According to ML-r2SCAN+rVV10, CoSe(101) surface (P4/nmm, No. 129) has an E_vac − EF of 5.03 eV.
At the ML-r²SCAN level, a Hf₃Sn gate on SiO₂ (remark: a learned potential made the glass) shows an unrelaxed W_sep of 1.32 J/m^2.